Machine-learning estimates, not calculations

cubic Sc3InN(100) deposited on bcc Ta(100)
functional: ML-predicted r2SCAN+rVV10
W_sep: 2.9 J/m^2